Predictions of a model fitted to DFT for materials that may not exist (not calculations):

Compound, Method, Remark, Work of separation [J/m²]
"I4/mcm Ta2Si(112) with an I4_1md NbAs(101) overlayer, coincidence cell 2", ML-r2SCAN+rVV10, this method failed a lab check, 3.70
P6_3/mmc Sr(0001) with a R-3m NaTmS2(10-11) overlayer, ML-r2SCAN+rVV10, this method failed a lab check, 0.95